According to ML-r²SCAN, HfTa2NiP2 [No. 26] has a predicted Eg of 0.00 eV.